ML estimates for materials that may not exist:

Calculations on orthorhombic lanthanum yttrium oxide (100) on top of tetragonal AlInAs2 (100) [zincblende (110)] with ML-r2SCAN+rVV10 (remark: this method failed a lab check) yield a work of separation W_sep of 1.80 J/m^2. With ML-r2SCAN+rVV10, we obtain for triclinic C11H12Cl2O4S [P-1] a ΔE_f of -0.30 eV per atom.